Estimated by a model fitted to DFT

- tetragonal HfO2(100) with a cubic YZn(100) overlayer: ML-predicted r2SCAN+rVV10 (remark: this method failed a lab check: work of separation) work of separation 2.34 J/m²
- monoclinic Ga2O3(100) with a tetragonal SrNb4O6(001) overlayer: ML-predicted r2SCAN+rVV10 (remark: this method failed a lab check: work of separation) work of separation 1.55 J/m²
- trigonal CaMg2Sb2(10-11) with a cubic LuPd(111) overlayer: ML-predicted r2SCAN+rVV10 (remark: this method failed a lab check: work of separation) work of separation 1.56 J/m²
- TiAl(101) on La2SiO5(100) (X1 oxyorthosilicate structure): ML-predicted r2SCAN+rVV10 (remark: this method failed a lab check: a work of adhesion's change between two substrates) work of separation 1.39 J/m²
- hexagonal CaAgP(10-10) with an orthorhombic IrSi(011) overlayer: ML-predicted r2SCAN+rVV10 (remark: this method failed a lab check: work of separation) work of separation 2.12 J/m²
- cubic LaMg3(111) with a cubic Cu(110) overlayer: ML-predicted r2SCAN+rVV10 work of separation 2.41 J/m²
- cubic NiSi2(110) with a tetragonal Pd4S(110) overlayer: ML-predicted r2SCAN+rVV10 work of separation 3.38 J/m²
- tetragonal Fe2B(001) with a cubic MgPd(100) overlayer: ML-predicted r2SCAN+rVV10 work of separation 3.25 J/m²
- Pm-3m LuMg(110) on P21/m Ir4Si5(001): ML-predicted r2SCAN+rVV10 work of separation 3.55 J/m²
- rhombohedral LiCoO2(10-14) with a trigonal SrMg2Sb2(10-11) overlayer: ML-predicted r2SCAN+rVV10 work of separation 0.83 J/m²
- rhombohedral KSmS2(10-11) with a rhombohedral RbLuS2(10-11) overlayer: ML-predicted r2SCAN+rVV10 work of separation 1.08 J/m²
- orthorhombic Pb2OClF(010) with a cubic GeTe(100) overlayer: ML-predicted r2SCAN+rVV10 work of separation 0.36 J/m²
- tetragonal Mo3B2(201) with a cubic Pb(110) overlayer: ML-predicted r2SCAN+rVV10 work of separation 2.07 J/m²
- orthorhombic Ca2SnO4(101) with a cubic RuSi(110) overlayer: ML-predicted r2SCAN+rVV10 work of separation 1.83 J/m²
- cubic GaN(110) with an orthorhombic In4Te3(010) overlayer: ML-predicted r2SCAN+rVV10 work of separation 0.65 J/m²
- cubic BeS(100) with a cubic Cu(100) overlayer: ML-predicted r2SCAN+rVV10 (remark: this method failed a lab check: work of separation) work of separation 1.42 J/m²
- hexagonal AlTi4N3(0001) with a hexagonal Ti2GaC(0001) overlayer: ML-predicted r2SCAN+rVV10 work of separation 5.06 J/m²
- hexagonal AgCoO2(0001) with a rhombohedral MoS2(0001) overlayer: ML-predicted r2SCAN+rVV10 work of separation 1.07 J/m²
- rhombohedral La4Ti3O12(10-14) with a cubic PbTiO3(100) overlayer: ML-predicted r2SCAN+rVV10 work of separation 1.57 J/m²
- Rh(001) bonded to BaO-terminated BaSnO3(001) (cubic perovskite structure): ML-predicted r2SCAN+rVV10 (remark: this method failed a lab check: a work of adhesion's change between two substrates) work of separation 1.05 J/m²
- Cmcm TiSi2(021) on F-43m GaP(110): ML-predicted r2SCAN+rVV10 (remark: this method failed a lab check: work of separation) work of separation 1.39 J/m²
- orthorhombic Mo2C(010) with a cubic VH2(110) overlayer: ML-predicted r2SCAN+rVV10 work of separation 4.08 J/m²
- SiO2(101) (P4_12_12) with a cubic Li(111) overlayer: ML-predicted r2SCAN+rVV10 (remark: this method failed a lab check: work of separation) work of separation 3.15 J/m²
- cubic La(111) with a hexagonal V2GaC(10-10) overlayer: ML-predicted r2SCAN+rVV10 work of separation 2.23 J/m²
- tetragonal Ta2Si(112) with a cubic PrH2(111) overlayer: ML-predicted r2SCAN+rVV10 work of separation 2.36 J/m²
- cubic Ge(110) with a cubic YZn(100) overlayer: ML-predicted r2SCAN+rVV10 (remark: this method failed a lab check: work of separation) work of separation 2.81 J/m²
- tetragonal Dy2O2Te(101) with a cubic Si(111) overlayer: ML-predicted r2SCAN+rVV10 work of separation 1.37 J/m²
- cubic PbS(110) with an orthorhombic AgCuS(110) overlayer: ML-predicted r2SCAN+rVV10 work of separation 0.72 J/m²
- cubic Ir(110) with a cubic CuAu3(111) overlayer: ML-predicted r2SCAN+rVV10 work of separation 3.5 J/m²
- cubic PaAs(100) with a cubic TbMg(100) overlayer: ML-predicted r2SCAN+rVV10 work of separation 2.3 J/m²
- tetragonal BiOF(001) with a hexagonal Ho(10-10) overlayer: ML-predicted r2SCAN+rVV10 (remark: this method failed a lab check: work of separation) work of separation 2.82 J/m²
- orthorhombic Zn2SnO4(001) [spinel (100)] with an orthorhombic SiSe2(010) overlayer: ML-predicted r2SCAN+rVV10 work of separation 0.43 J/m²